Output of a DFT surrogate for real and hypothetical materials (not calculations)

According to ML-r2SCAN+rVV10, monolayer α-In2Se3 (tetrahedral In down) on MoSi2(110) has a W_ad (unrelaxed) of 1.41 J/m2.

At the ML-r2SCAN+rVV10 level, the Tl (10-10)/single-layer PtSe₂ junction shows a W_ad (unrelaxed) of 0.53 J/m2.

According to ML-r2SCAN+rVV10, the VTe₂/single-layer WS₂ junction has a W_ad (unrelaxed) of 0.29 J/m2.

According to ML-r2SCAN+rVV10, monolayer MoSi2N4 on Ti2CCl2 has a W_ad (unrelaxed) of 0.29 J/m2.

According to ML-r2SCAN+rVV10, monolayer PtTe2 on Pd(111) has a W_ad (unrelaxed) of 1.93 J/m2.

At the ML-r2SCAN+rVV10 level, the Ru (0001)/single-layer GeS junction shows a W_ad (unrelaxed) of 2.50 J/m2.

According to ML-r2SCAN+rVV10, the Re (0001)/single-layer HfS₂ junction has a W_ad (unrelaxed) of 1.43 J/m2.

According to ML-r2SCAN+rVV10, monolayer WSi2N4 on In(001) has a W_ad (unrelaxed) of 0.31 J/m2.

According to ML-r2SCAN+rVV10, the Pt₃Sn (111)/single-layer MoTe₂ junction has a W_ad (unrelaxed) of 1.14 J/m2.

According to ML-r2SCAN+rVV10, the Ca₂N/single-layer SnSe junction has a W_ad (unrelaxed) of 2.29 J/m2.

At the ML-r2SCAN+rVV10 level, the ZrC (100)/single-layer ZrNCl junction shows a W_ad (unrelaxed) of 0.52 J/m2.

According to ML-r2SCAN+rVV10, monolayer SnS on TiSe2 has a W_ad (unrelaxed) of 0.35 J/m2.

According to ML-r2SCAN+rVV10, monolayer HfSe2 on VTe2 has a W_ad (unrelaxed) of 0.27 J/m2.

According to ML-r2SCAN+rVV10, the TiC (100)/single-layer GaSe junction has a W_ad (unrelaxed) of 0.40 J/m2.

At the ML-r2SCAN+rVV10 level, the Al (111)/single-layer GeS junction shows a W_ad (unrelaxed) of 0.58 J/m2.

At the ML-r2SCAN+rVV10 level, the Pb (110)/single-layer MoSi₂N₄ junction shows a W_ad (unrelaxed) of 0.29 J/m2.